Ca2O3Sr (Immm); ML-DFT (r2SCAN); r2SCAN-calculated ε_inf: 3.50
amorphous SiO2/HfO2 with an oxide layer of 50% Cs and 50% Na; ML-DFT (r2SCAN) (remark: a learned potential made the glass; this method failed a lab check; the HfO2 is largely crystalline); threshold voltage shift ΔV_th: -2.055 V
Gd3O24Y13 (C2); ML-r²SCAN and HSE06; ε(0): 12.7
interface between Co(0001) and LaAlO3(10−14); ML-r²SCAN+rVV10 with HSE06 band edges; n-SBH: 1.56 eV